Machine-learning estimates, not calculations

1. corundum (alumina), Cl_O-Ni_Al complex: ML-predicted HSE06 pairing energy for neutral pair from neutral constituents (> 0 is attractive) 7.17 eV
2. 4H-silicon carbide, In_Si-F_i complex: ML-predicted HSE06 pairing energy for neutral pair from neutral constituents (> 0 is attractive) 2.24 eV
3. m-hafnium oxide, Mg_Hf-Se_O complex: surrogate HSE06 pairing energy for (Mg_Hf–Se_O) (q = -2) formed from Mg_Hf (q = -2) + Se_O (q = 0) (> 0 is attractive) 0.82 eV
4. bixbyite In2O3 in Ia-3, C on O's site next to interstitial Co: ML-predicted HSE06 pairing energy for (C_O–Co_i) (q = +8) formed from C_O (q = +6) + Co_i (q = +2) (> 0 is attractive) -3.36 eV
5. zinc oxide, Ni_Zn-P_O complex: ML-HSE06 (remark: shallow levels aren't counted) acceptor ionization energy (0/-1) 1.73 eV
6. baddeleyite (zirconia), W_Zr-Zn_Zr complex: ML-HSE06 pairing energy for (W_Zr–Zn_Zr) (q = +3) formed from W_Zr (q = +2) + Zn_Zr (q = +1) (> 0 is attractive) 0.04 eV
7. ordered Hf0.5Zr0.5O2 in Pc, #7, N_O-Sc_Zr complex, compositionally ordered alloy: estimated HSE06 pairing energy for (N_O–Sc_Zr) (q = +1) formed from N_O (q = +2) + Sc_Zr (q = -1) (> 0 is attractive) 0.67 eV
8. Ga2O3 in C2/m, Ni migration by the interstitial mechanism, β-phase, charge +3: ML-estimated r2SCAN migration barrier 0.57 eV
9. SnO in P4/nmm, Zr migration by the interstitial mechanism, tetragonal, charge +2: ML-estimated r2SCAN migration barrier 1.06 eV
10. BN in F-43m, Be on B's site next to interstitial O: estimated HSE06 pairing energy for neutral pair from neutral constituents (> 0 is attractive) 0.86 eV
11. IGZO in P2/m, #10, Al_Zn-Ge_Zn complex, compositionally ordered alloy: ML-HSE06 pairing energy for (Al_Zn–Ge_Zn) (q = +3) formed from Al_Zn (q = +1) + Ge_Zn (q = +2) (> 0 is attractive) -0.68 eV
12. wurtzite GaN in P63mc, Mo on Ga's site next to interstitial N: ML-HSE06 pairing energy for (Mo_Ga–N_i) (q = 0) formed from Mo_Ga (q = 0) + N_i (q = 0) (> 0 is attractive) 1.98 eV
13. 2H-molybdenum disulfide in P63/mmc, #194, N_S-Si_Mo complex: ML-HSE06 pairing energy for (N_S–Si_Mo) (q = 0) formed from N_S (q = 0) + Si_Mo (q = 0) (> 0 is attractive) 0.24 eV
14. GaAs in F-43m, Te migration by the vacancy mechanism, zinc-blende, on As's site, paired with a vacancy of As, charge 0: estimated r2SCAN migration barrier 2.96 eV
15. ordered Si0.5Ge0.5 in F-43m, #216, diffusion of interstitial Sn, ordered zinc-blende, charge state +1: ML-r2SCAN migration barrier 1.25 eV
16. C in Fd-3m, As on C's site next to Cd on C's site: ML-predicted HSE06 pairing energy for (As_C–Cd_C) (q = 0) formed from As_C (q = +1) + Cd_C (q = -1) (> 0 is attractive) 1.48 eV
17. α-quartz silica in P3221, #154, Sn_Si-V_O complex: ML-estimated HSE06 pairing energy for (Sn_Si–V_O) (q = -2) formed from Sn_Si (q = -1) + V_O (q = -1) (> 0 is attractive) 2.14 eV
18. 2H-tungsten diselenide, Re_W-Ta_W complex: ML-HSE06 pairing energy for (Re_W–Ta_W) (q = 0) formed from Re_W (q = +1) + Ta_W (q = -1) (> 0 is attractive) 0.37 eV
19. germanium, vacancy-mediated Mn diffusion on the Ge sublattice, charge state +1: estimated r2SCAN migration barrier 0.98 eV
20. fluorite calcium fluoride, B_Ca-Cl_F complex: estimated HSE06 pairing energy for (B_Ca–Cl_F) (q = +4) formed from B_Ca (q = +2) + Cl_F (q = +2) (> 0 is attractive) 0.42 eV
21. 2H-tungsten disulfide in P63/mmc, #194, Sc_W-V_S complex: surrogate HSE06 pairing energy for EF at midgap (> 0 is attractive) 0.43 eV
22. cuprite (cuprous oxide), As_O-Cl_O complex: surrogate HSE06 (remark: shallow levels aren't counted) trap level Et − Ev (+1/0) 0.48 eV
23. α-quartz germanium dioxide in P3121, #152, Ag_Ge-La_Ge complex: estimated HSE06 (remark: shallow levels aren't counted) trap depth Ec − Et (-3/-4) 1.06 eV
24. TiO2 in P42/mnm, F migration by the interstitial mechanism, rutile, charge +1: ML-r2SCAN migration barrier 1.56 eV